Machine-learning estimates, not calculations

surrogate HSE06 predicts that a complex of Cl replacing a C atom and substitutional Ni on the C sublattice in 3C-SiC (remark: shallow levels aren't counted) has a ε(+1/0) measured down from the conduction band edge of 0.15 eV.

surrogate HSE06 gives Sn on the Zn sublattice in the first coordination shell of the Li_i defect in wurtzite ZnO a charge-neutral pair binding energy of 0.06 eV.

surrogate r2SCAN predicts that In in interstitial configuration in the +1 charge state in Ga2O3 (β-phase) has an activation energy for migration of 0.88 eV.

ML-estimated HSE06 predicts that In occupying one Hf site with La substituting for Hf as its nearest neighbour in monoclinic HfO2 has a binding energy (Fermi level at mid-gap) of -0.06 eV.

ML-predicted HSE06 gives substitutional Cu on the Sn site next to a single Se atom replacing O in rutile SnO2 (space group P42/mnm) an energy lowering upon pairing, Cu_Sn(0) + Se_O(+2) → Cu_Sn–Se_O(+2) of 3.85 eV.

ML-HSE06 gives Te on O's site next to interstitial Fe in alpha-Al2O3 a fixed-charge binding energy for Te_O(0) + Fe_i(0) → Te_O–Fe_i(0) of 0.49 eV.

estimated HSE06 predicts that Ti on the Zr site beside a Te_O substitution in monoclinic ZrO2 (remark: shallow levels aren't counted) has a ε(+4/+2) referenced to the valence band edge of 1.26 eV.

ML-HSE06 predicts that the Ti-on-In substitution paired with Li substituting for In at nearest-neighbour distance in crystalline InGaZnO4, with Ga and Zn ordered in rows (remark: shallow levels aren't counted) has a location of ε(0/-1) above the valence band edge of 0.75 eV.

surrogate HSE06 gives As at a site normally held by Si and Pd on the Si sublattice on neighbouring sites in silicon an energy released by the reaction As_Si(+1) + Pd_Si(-1) → As_Si–Pd_Si(0) of 0.77 eV.

ML-predicted HSE06 gives the Si vacancy adjacent to the Cr_i defect in α-quartz SiO2 (space group P3221) (remark: shallow levels aren't counted) a transition level above valence band (-3/-4) of 7.59 eV.

ML-HSE06 predicts that Al on Si's site next to Ga on N's site in beta-Si3N4 (space group P63/m) (remark: shallow levels aren't counted) has a transition level above valence band (+1/0) of 1.86 eV.

ML-predicted HSE06 gives the Sn_Ga-V_Sb complex in zinc-blende GaSb (space group F-43m) an equilibrium binding energy at the conduction band's bottom of 1.12 eV.